(120) tetragonal HfTh$_4$N$_4$ surface (space group I4/m) by an ML model of the study of adsorption in HSE06+D4 (starting from r2SCAN's structures) → ΔE$_{ads}$ of H (HSE06-D4) -1.05 eV
rhombohedral Ba$_2$Pd$_6$GaB (space group R$\bar{3}$m) by ML-r²SCAN → estimated band gap E$_g$ 0.00 eV
CsF(100) (Fm$\bar{3}$m)/Lu$_2$WO$_6$(001) (P2/c) heterojunction by ML-r2SCAN+rVV10 with HSE06 band edges → ΔE$_v$ (CsF relative to Lu$_2$WO$_6$) -1.64 eV
(112) orthorhombic BaLaBiO$_4$ surface (space group Imma) by ML-r²SCAN → surface formation energy 0.48 J m-2